Rough figures, taken from calculations and perturbed at random

Compound  Space group  System  Method  Remark  Thermodynamic +6/0 level above the valence band [eV]
HfZrO4  Pc  substitutional C on the O site and W on the Hf sublattice on neighbouring sites, an ordered alloy  approximate HSE06  the host may rearrange around C_O–W_Hf(+6); C_O–W_Hf(+6) may not be converged  2.2